| Formula | Space group | System | Method | Remark | Result |
|---|---|---|---|---|---|
| rhombohedral Co2GaLa | R-3m, No. 166 | point defect V_{Ga}^{0}, Ga-rich | ML-r²SCAN | - | formation energy E_f 2.23 eV |
| hexagonal La2O9Si3 | P63/m, No. 176 | - | ML-GW (G0W0 from HSE06) | - | estimated energy band gap 8.14 eV |
| R-3c GaBO3(10-11) on P63/mmc MoTe2(0001), fit 2 | - | - | ML-r2SCAN+rVV10 with HSE06 band edges | - | valence band lineup (film measured from the substrate) -3.87 eV |
| BiCu2O3 | P21/m | - | ML-PBEsol+U | without LO-TO splitting | highest optical phonon frequency at Γ 596 cm^-1 |
| tetragonal Al2IrN | P4/mmm, No. 123 | - | ML-r²SCAN | - | shear modulus 136 GPa |
| Er3Si5 on diamond(001) | - | - | ML-r2SCAN with HSE06 band edges | this method failed a lab check; 4f levels left out | n-type barrier height 4.38 eV |
| triclinic Rb2Ni(C5O5)2·6H2O | P-1, No. 2 | - | ML-r2SCAN+U+rVV10 | - | effective mass (holes) 7.1 mₑ |
| KNbAg2 | Cm | (010) surface | ML-r2SCAN+rVV10 | - | surface energy σ 0.71 J/m2 |
| Pt2Ti | Pmma | - | ML-r²SCAN | - | compression modulus 231 GPa |
| CuMnAs(100) on top of trigonal GeO2(10-10), fit 2 | - | - | ML-r2SCAN+rVV10 with HSE06 band edges | this method failed a lab check | n-type barrier height 1.57 eV |
| amorphous La oxynitride with 25% N | - | - | ML-r²SCAN | a learned potential made the glass | ε(0) 27.5 |
| a-Mo0.12Ba0.09Te0.6Se0.19 | - | - | ML-r2SCAN+rVV10 | a learned potential made the glass | energy of formation -0.28 eV per atom |
| a-HfSiO4–crystalline NbZr interface, interfacial oxygen 4.5 nm⁻² | - | - | ML-r²SCAN | a learned potential made the glass | unrelaxed work of adhesion 2.05 J/m2 |
| hexagonal aluminum diboride | P6/mmm, No. 191 | B_{i} diffusion, path: the easiest | ML-r2SCAN on a learned potential's paths | - | migration energy ΔE_m 0.56 eV |
| V6NiGe11 | P2 | - | ML-r²SCAN | - | formation energy from the elements -0.17 eV per atom |
| trigonal ClCsNO4Rb | P312, No. 149 | point defect V_{Rb}^{0}, Rb-rich | ML-r²SCAN | - | formation energy E_f 4.74 eV |